Properties predicted by machine learning for known or invented materials:

Ca2P6O17 [P21/c] by ML-HSE06 -> predicted bandgap 7.55 eV
Zr15O29(TeO3) [P1] by ML-PBE0 -> predicted bandgap 5.09 eV
Fr2LiLaI6 [Fm-3m] by ML-HSE06 -> predicted bandgap 4.11 eV
BaAl3In5Se10 [P-1] by ML-HSE06 -> predicted bandgap 1.73 eV
HfSi2O6 [P42/mnm] by an ML model of an optimally tuned hybrid with spin-orbit coupling -> predicted bandgap 6.46 eV
KLiSnF6 [P-3m1] by ML-HSE06 -> predicted bandgap 8.07 eV
Si33C31 [P-43m] by ML-HSE06 -> predicted bandgap 1.84 eV
Al3Si33BC36 [Cm] by ML-HSE06 -> predicted bandgap 2.94 eV
AgZnI3 [Pm-3m] by ML-G0W0 with spin-orbit coupling -> predicted bandgap 1.96 eV
SbPoCl [P3m1] by ML-HSE06 -> predicted bandgap 0.83 eV
K4CaPa2GeSe8 [P-1] by ML-DD-r²SCANH with spin-orbit coupling -> predicted bandgap 1.86 eV
Si3ZnS4 [P-43m] by ML-GW (G0W0@r²SCAN) -> predicted bandgap 2.06 eV
La2AgGaS5 [Cmc21] by ML-DD-r²SCANH with spin-orbit coupling -> predicted bandgap 2.27 eV
BeCdO2 [R-3m] by ML-HSEsol -> predicted bandgap 2.74 eV
Cs2CoWO2(PO4)2 [P41212] by ML-HSE06 -> predicted bandgap 3.84 eV
Sr3Cu2F12 [Ia-3d] by ML-DD-r²SCANH with spin-orbit coupling -> predicted bandgap 6.45 eV